{"compound": "gallium rhenium germanide Ga₁₅Re₅Ge₁₂", "space_group": "C2/m, No. 12", "method": "ML-DFT (r2SCAN)", "maximum integrated spin magnetization within an atomic sphere [μ_B]": 0.41}